Estimated by a model fitted to DFT

formula  theory  remark  work per unit area to separate the interface into two free surfaces [J m-2]
film of cubic VFeSb(100) on tetragonal PbTiO3(100)  ML-predicted r²SCAN+rVV10  -  1.65
film of FeB-type TiB(001) on tetragonal AgGaSe2(101)  ML-predicted r²SCAN+rVV10  this method failed a lab check: work of separation  2.68
Fm-3m Al(110) on P-4m2 AlInAs2(100) [zincblende (110)]  ML-predicted r²SCAN+rVV10  this method failed a lab check: work of separation  1.11
film of tetragonal NbAs(101) on hexagonal BaAg5(0001)  ML-predicted r²SCAN+rVV10  -  1.81